- LaBiO2(CN2) (space group P21), at 300 K: ML-DFT (r2SCAN) isochoric heat capacity 2.00 MJ/(m³ K)
- strontium copper gold germanide SrCuAuGe2 (space group I-4m2, #119): ML-DFT (r2SCAN) sunlight absorbed by an opaque piece 45.0 %